Surrogate-model predictions

formula & theory & remark & result \\
\hline
cubic SrPd2 (100)/B2 thallium chloride (110) interface & estimated r²SCAN+rVV10 & this method failed a lab check: work of separation & work of separation per unit area 1.25 J m-2 \\
Im-3m Mo(111) on Fm-3m Li2S(111) & estimated r²SCAN+rVV10 & this method failed a lab check: work of separation & work of separation per unit area 1.22 J m-2 \\
orthorhombic potassium triselenide (100)/tetragonal zinc germanium phosphide (110) interface & estimated r²SCAN+rVV10 & - & work of separation per unit area 0.77 J m-2 \\
cubic nickel monoaluminide (111)/cubic gallium arsenide (111)B interface & estimated r²SCAN+rVV10 & this method failed a lab check: work of separation & work of separation per unit area 2.61 J m-2 \\
rhombohedral Ti8C5 (01-15)/zircon-type zirconium silicate (100) interface & estimated r²SCAN+rVV10 & this method failed a lab check: work of separation & work of separation per unit area 1.58 J m-2 \\
cubic LaRu2 (100)/cubic lanthanum dihydride (110) interface & estimated r²SCAN+rVV10 & - & work of separation per unit area 2.21 J m-2 \\
hexagonal sodium peroxide (10-10)/wurtzite copper(I) iodide (11-20) interface & estimated r²SCAN+rVV10 & - & work of separation per unit area 0.68 J m-2 \\
Pm-3m SrHg(110) on Pnma Pt2Ge3(001) & estimated r²SCAN+rVV10 & - & work of separation per unit area 1.9 J m-2 \\
tetragonal molybdenum dioxide (001)/Co2Si-type dinickel germanide (001) interface & estimated r²SCAN+rVV10 & - & work of separation per unit area 2.25 J m-2 \\
body-centered cubic niobium (111)/orthorhombic ruthenium diboride (100) interface & estimated r²SCAN+rVV10 & - & work of separation per unit area 4.43 J m-2 \\
P42/mnm RuO2(110) on Pnma PdSi(011) & estimated r²SCAN+rVV10 & - & work of separation per unit area 2.28 J m-2 \\
tetragonal molybdenum dioxide (001)/tetragonal Nb3Si2 (100) interface & estimated r²SCAN+rVV10 & - & work of separation per unit area 3.51 J m-2 \\
antifluorite potassium telluride (110)/hexagonal tungsten diselenide (0001) interface & estimated r²SCAN+rVV10 & - & work of separation per unit area 0.28 J m-2 \\
P-3m1 Mg3Sb2(0001) on F-43m AlAs(111)A & estimated r²SCAN+rVV10 & - & work of separation per unit area 1.1 J m-2 \\
α-NdB3O6 (10-1)/cubic strontium titanate (110) interface & estimated r²SCAN+rVV10 & - & work of separation per unit area 1.02 J m-2 \\
trigonal lanthanum oxysulfide (01-11)/trigonal selenium (10-10) interface & estimated r²SCAN+rVV10 & - & work of separation per unit area 0.41 J m-2 \\
bismuth (0001)/thortveitite-type scandium disilicate (110) & estimated r²SCAN+rVV10 & this method failed a lab check: a work of adhesion's change between two substrates & interface separation energy 0.27 J m-2 \\
hexagonal technetium (10-10)/cubic SiC2N4 (110) interface & estimated r²SCAN+rVV10 & this method failed a lab check: work of separation & work of separation per unit area 0.81 J m-2 \\
rhombohedral KLaTe2 (10-14)/wurtz-stannite AgCd2GaS4 (100) interface & estimated r²SCAN+rVV10 & - & work of separation per unit area 0.88 J m-2 \\
nickel monoaluminide (110)/wurtzite-type gallium nitride (11−20) & estimated r²SCAN+rVV10 & this method failed its lab check & interface separation energy 1.63 J m-2 \\
face-centered cubic rhodium (111)/face-centered cubic palladium (100) interface & estimated r²SCAN+rVV10 & - & work of separation per unit area 4.04 J m-2 \\
hexagonal Ti2InN (0001)/monoclinic tantalum pentoxide (100) interface & estimated r²SCAN+rVV10 & this method failed a lab check: work of separation & work of separation per unit area 3.14 J m-2 \\
orthorhombic Zr3AlN (010)/tetragonal magnesium fluoride (110) interface & estimated r²SCAN+rVV10 & this method failed a lab check: work of separation & work of separation per unit area 1.18 J m-2 \\
monoclinic Ir4Si5 (100)/zircon-type calcium chromate (100) interface & estimated r²SCAN+rVV10 & this method failed a lab check: work of separation & work of separation per unit area 1.39 J m-2 \\
cubic Ba3SnO (110)/orthorhombic scandium monosilicide (010) interface & estimated r²SCAN+rVV10 & - & work of separation per unit area 0.7 J m-2 \\
cubic cobalt disilicide (110)/rhombohedral zinc hexafluorostannate (01-12) interface & estimated r²SCAN+rVV10 & this method failed a lab check: work of separation & work of separation per unit area 0.56 J m-2 \\
orthorhombic IrGe (001)/α-Co2Si (100) interface & estimated r²SCAN+rVV10 & - & work of separation per unit area 3.7 J m-2 \\
Fm-3m Pd(111) on Pnma Ca2Si(001) & estimated r²SCAN+rVV10 & this method failed a lab check: work of separation & work of separation per unit area 3.07 J m-2 \\
body-centered cubic sodium (110)/cubic SrTl (111) interface & estimated r²SCAN+rVV10 & - & work of separation per unit area 0.86 J m-2 \\
Cmcm CaSO4(001) on I41/amd ZrSiO4(100) & estimated r²SCAN+rVV10 & - & work of separation per unit area 0.5 J m-2 \\
tetragonal tungsten disilicide (001)/ε-Cu15Si4 (100) interface & estimated r²SCAN+rVV10 & - & work of separation per unit area 2.95 J m-2 \\
lead (111)/B-type pentoxide-type tantalum pentoxide (100) & estimated r²SCAN+rVV10 & this method failed a lab check: a work of adhesion's change between two substrates & interface separation energy 0.41 J m-2 \\